Estimated by a model fitted to DFT

estimated HSE06 predicts that a nearest-neighbor pair of tellurium replacing an oxygen atom and lutetium at a hafnium site in polar orthorhombic HfO2 (space group Pca21) (remark: shallow levels aren't counted) has a ε(-1/-3) − E_V of 5.73 eV.